Neural-network predictions for real and hypothetical materials:

ML-r2SCAN+rVV10 run on melt-quenched amorphous 31Al2O3-59.2TiO2-9.9La2O3 (mol%) (remark: a learned potential made the glass) finished: ρ = 4.08 g/cm^3
ML-DFT (r2SCAN) run on Be3Bi/a-SiO2 stack (remark: a learned potential made the glass) finished: ideal work of separation with unrelaxed surfaces = 0.55 J/m²
ML-r2SCAN+rVV10 with HSE06 band edges run on GaN(100) (F-43m)/BaS(100) (Fm-3m) interface finished: valence band offset (GaN relative to BaS) = 0.39 eV
ML-DFT (r2SCAN) run on orthorhombic O5Tb2Ti finished: static dielectric constant = 15.1
ML-DFT (r2SCAN) run on Ca4Ti5Si4O22 in C2/m, (001) surface finished: surface formation energy = 1.17 J/m²
ML-DFT (r2SCAN) run on orthorhombic Si16Ta7W in P222, No. 16 finished: formation energy = -0.39 eV atom⁻¹
ML-DFT (r2SCAN) run on tetragonal selenium trioxide in I41/amd, No. 141 finished: shear modulus = 31.4 GPa
ML-DFT (r2SCAN) run on SiV5Sc6 in Immm finished: intraband plasma frequency = 1.59 eV
ML-r2SCAN+rVV10 run on monoclinic Al2CeCs2Se6 in C2/m, No. 12 finished: hole effective mass m_p* = 1.82 mₑ
ML-r2SCAN+rVV10 run on Pr2O2S(0001) (P-3m1) covered by LaCu2(10-11) (P6/mmm) (remark: this method failed a lab check) finished: interface separation energy = 1.19 J/m²
ML-DFT (PBEsol) run on Li6BeCo2 in P31m finished: formation energy = 0.13 eV atom⁻¹
ML-DFT (r2SCAN) run on Mo(B) alloy at 900 K finished: grain boundary segregation free energy = -2.89 eV
ML-DFT (r2SCAN) run on cubic AgPdSc2 in Fm-3m, No. 225 finished: ρ(300 K) = 17.6 micro-ohm cm
ML-r2SCAN+rVV10 run on cubic BaCd5Li2Se9Zn2 in P-43m, No. 215 (remark: without LO-TO splitting) finished: highest-frequency Γ mode without LO–TO splitting = 310 cm⁻¹
ML-DFT (r2SCAN) run on orthorhombic Al4NbNi3 in Pmmm, No. 47 finished: predicted band gap = 0.00 eV
ML-r2SCAN+rVV10 run on ZrS2 monolayer/Mo(110) finished: work of separation without relaxation = 2.50 J/m²
ML-r2SCAN+rVV10 run on amorphous Si60Al24Pt16 oxynitride with 22% N (remark: a learned potential made the glass) finished: Young's modulus = 109 GPa
ML-r2SCAN with HSE06 band edges run on Rh3Te2 contact on AlGaN2(10-10) (remark: this method failed a lab check) finished: φ_Bn = 2.34 eV
ML-DFT (r2SCAN) run on a-Al86P6Nb8 (remark: a learned potential made the glass) finished: ρ = 3.71 g/cm^3
ML-DFT (r2SCAN) run on Ca2N on CdSe(0001) finished: interfacial energy = -2.15 J/m²
ML-DFT (r2SCAN) run on tetragonal Au2CaGaIn in P4/nmm, No. 129 finished: formation energy = -0.58 eV atom⁻¹
ML-DFT (r2SCAN) run on monoclinic Al2CuTi2 in C2/m, No. 12 finished: bulk modulus K = 124 GPa
ML-DFT (r2SCAN) run on SrCuO2 in P4/mmm, neutral Cu vacancy, Cu-rich finished: energy of formation = 1.67 eV
ML-r2SCAN+rVV10 with HSE06 band edges run on ZrS2 monolayer/VSe2 (remark: this method failed a lab check) finished: φ_Bn = 0.34 eV